amorphous Al₀.₆₆Na₀.₂₅Pb₀.₀₆P₀.₀₃O₁.₂₅ | ML-r2SCAN+rVV10 (remark: a learned potential made the glass) | density 3.24 g/cm³
amorphous Sn71As13Zn8Ta8 oxide | ML-r2SCAN+rVV10 (remark: a learned potential made the glass) | density 6.36 g/cm³